Surrogate-model predictions for real and hypothetical materials:

Task: estimate the ML-DFT-r2SCAN result for FeGe on CdSe(000-1).
Answer: energy per unit interface area 1.3 J/m²

Task: estimate the ML-DFT-r2SCAN result for TiAl3 in contact with Si (001), with interfacial Ga.
Answer: energy per unit interface area 1.1 J/m²

Task: estimate the ML-DFT-r2SCAN result for Ti3AlC2 in contact with Ga2AsSb (110).
Answer: energy per unit interface area -0.7 J/m²

Task: estimate the ML-DFT-r2SCAN result for CoGa3 in contact with H-terminated diamond (110).
Answer: energy per unit interface area 0.1 J/m²